Estimated by a model fitted to DFT

Formula	Method	Remark	Result
cubic MgAu(111) grown on monoclinic CuAl(001)	ML-predicted r²SCAN+rVV10	-	work of separation (WoS) 2.27 J/m2
cubic ScPd3(100) grown on cubic TiW(100) [bcc (100)]	ML-predicted r²SCAN+rVV10	-	work of separation (WoS) 4.2 J/m2
tetragonal ZrSiS(001) grown on hexagonal NbSe2(0001)	ML-predicted r²SCAN+rVV10	-	work of separation (WoS) 0.33 J/m2
Re(0001)–B-terminated MoB2(0001) (rhombohedral MoB2 type) interface	ML-predicted r²SCAN+rVV10	this method has passed no lab check, and failed one on pairs that react	interfacial cleavage energy 4.55 J/m2
trigonal Sb2Te(0001) grown on tetragonal WO3(001)	ML-predicted r²SCAN+rVV10	this method failed a lab check: work of separation	work of separation (WoS) 0.35 J/m2
cubic LaS(100) grown on fcc Pt(100)	ML-predicted r²SCAN+rVV10	-	work of separation (WoS) 3.27 J/m2
Pm-3m Fe4N(111) on Fm-3m Pd(111)	ML-predicted r²SCAN+rVV10	-	work of separation (WoS) 4.89 J/m2
Fm-3m LaTe(100) on I4/mmm Pt2Si(100)	ML-predicted r²SCAN+rVV10	-	work of separation (WoS) 2.11 J/m2
cubic RuAl(100) grown on rhombohedral Sb2Te3(0001)	ML-predicted r²SCAN+rVV10	this method failed a lab check: work of separation	work of separation (WoS) 3 J/m2
hexagonal LaSeF(10-10) grown on orthorhombic Li2PdO2(011)	ML-predicted r²SCAN+rVV10	-	work of separation (WoS) 0.37 J/m2
P-6m2 NbN(10-10) on I-42d CuPN2(101)	ML-predicted r²SCAN+rVV10	this method failed a lab check: work of separation	work of separation (WoS) 1.69 J/m2
hcp Lu(0001) grown on ilmenite-type CaSnO3(01-12)	ML-predicted r²SCAN+rVV10	this method failed a lab check: work of separation	work of separation (WoS) 3.71 J/m2
cubic TiRu(111) grown on orthorhombic SrSn(010)	ML-predicted r²SCAN+rVV10	-	work of separation (WoS) 1.99 J/m2
tetragonal CuMnAs(100) grown on cubic TiN(100)	ML-predicted r²SCAN+rVV10	-	work of separation (WoS) 1.66 J/m2
P6222 NbSi2(10-10) on Pm-3m Sc3InN(100)	ML-predicted r²SCAN+rVV10	-	work of separation (WoS) 2.85 J/m2
orthorhombic Bi2TeO5(100) grown on tetragonal Si3Ge(110) [diamond structure (100)]	ML-predicted r²SCAN+rVV10	-	work of separation (WoS) 1.16 J/m2